Estimated by a model fitted to DFT

Ti2N(110) (P42/mnm) deposited on V(100) (Im-3m) by surrogate r2SCAN+rVV10 → work of separation per unit area 4.5 J m⁻²
P213 RhSi(100) on Fm-3m PbS(100) by surrogate r2SCAN+rVV10 (remark: this method failed a lab check: work of separation) → work of separation per unit area 1.07 J m⁻²
ZrB2(10-11) (P6/mmm) deposited on Ir(110) (Fm-3m) by surrogate r2SCAN+rVV10 → work of separation per unit area 5 J m⁻²
TaNi2(001) (I4/mmm) deposited on PtS2(0001) (P-3m1) by surrogate r2SCAN+rVV10 (remark: this method failed a lab check: work of separation) → work of separation per unit area 2.11 J m⁻²
TaTe4(100) (P4/mcc) deposited on CdO(100) (Fm-3m) by surrogate r2SCAN+rVV10 (remark: this method failed a lab check: work of separation) → work of separation per unit area 0.48 J m⁻²
I41/amd Sn(110) on R-3m CuCrO2(1-102) by surrogate r2SCAN+rVV10 (remark: this method failed a lab check: work of separation) → work of separation per unit area 0.86 J m⁻²
CoAl(110) (Pm-3m) deposited on Sr2NI(10-14) (R-3m) by surrogate r2SCAN+rVV10 (remark: this method failed a lab check: work of separation) → work of separation per unit area 0.73 J m⁻²
ThP(100) (Fm-3m) deposited on CaMg2Bi2(0001) (P-3m1) by surrogate r2SCAN+rVV10 (remark: this method failed a lab check: work of separation) → work of separation per unit area 1.2 J m⁻²